These calculated values have been blurred a little, so none is exact

Compound, Symmetry, Case, Theory, Remark, Result
4H-SiC, P63mc, complex of the O interstitial and a single Be atom replacing Si at nearest-neighbour separation, approximate HSE06, Be_Si–O_i can rearrange into a lower defect, binding energy for E_F pinned at the conduction band's bottom -0.5 eV
β-Ga2O3, -, Si on Ga's site next to a vacancy of O, approximate HSE06, -, "binding energy, neutral complex from neutral partners -0.75 eV"